junction between In₀.₄₃₇₅Ga₀.₅₆₂₅As₀.₅P₀.₅ and GaAsP (25% P), coherently strained to (001)-oriented GaAs
functional: ML-HSE06+SOC
remark: this method failed a lab check
hole barrier from the first layer into the second: -0.06 eV

junction between MgSSe (12.5% Se) and GeSn (6.25% Sn), coherently strained to (110)-oriented ZnSe
functional: ML-HSE06+SOC
remark: this method failed a lab check
hole barrier from the first layer into the second: -2.49 eV

Al0.875Ga0.125As0.9375Sb0.0625/Ge on InP(001)
functional: ML-HSE06+SOC
remark: this method failed a lab check
hole barrier from the first layer into the second: -0.96 eV

junction between In₀.₃₁₂₅Al₀.₆₈₇₅As₀.₀₆₂₅P₀.₉₃₇₅ and MgS, coherently strained to (001)-oriented GaAs
functional: ML-HSE06+SOC
remark: this method failed a lab check
hole barrier from the first layer into the second: 1.97 eV

junction between InAlP (62.5% In) and InGaAs (43.75% In), coherently strained to (001)-oriented InP
functional: ML-HSE06+SOC
remark: this method failed a lab check
hole barrier from the first layer into the second: -0.52 eV

Zn0.4375Mg0.5625S0.3125Se0.6875/Si0.375Ge0.625 on Si0.3125Ge0.6875(001)
functional: ML-HSE06+SOC
remark: this method failed a lab check
hole barrier from the first layer into the second: -1.79 eV

junction between AlAsSb (18.75% Sb) and InAlAs (43.75% In), coherently strained to (001)-oriented GaSb
functional: ML-HSE06+SOC
remark: this method failed a lab check
hole barrier from the first layer into the second: 0.07 eV

junction between SiGe (90.625% Ge) and SiGe (40.625% Ge), coherently strained to (001)-oriented Ge
functional: ML-HSE06+SOC
remark: this method failed a lab check
hole barrier from the first layer into the second: 0.27 eV

In0.1875Al0.125Ga0.6875As0.875Sb0.125/In0.375Ga0.625As on In0.375Al0.625As(001)
functional: ML-HSE06+SOC
remark: this method failed a lab check
hole barrier from the first layer into the second: 0.08 eV

junction between AlGaAs (50% Al) and InP, coherently strained to (001)-oriented AlP
functional: ML-HSE06+SOC
remark: this method failed a lab check
hole barrier from the first layer into the second: 0.03 eV

junction between MgS and Al₀.₄₃₇₅Ga₀.₅₆₂₅As₀.₂₅P₀.₇₅, coherently strained to (001)-oriented GaAs
functional: ML-HSE06+SOC
remark: this method failed a lab check
hole barrier from the first layer into the second: -2.13 eV

junction between In₀.₁₈₇₅Al₀.₁₂₅Ga₀.₆₈₇₅As and In₀.₀₆₂₅Al₀.₁₂₅Ga₀.₈₁₂₅P, coherently strained to (110)-oriented Ge
functional: ML-HSE06+SOC
remark: this method failed a lab check
hole barrier from the first layer into the second: 0.46 eV